Caption: K3Mg2TeF11 unit cell. ML-estimated elastic stiffness constant C12: 18.4 GPa.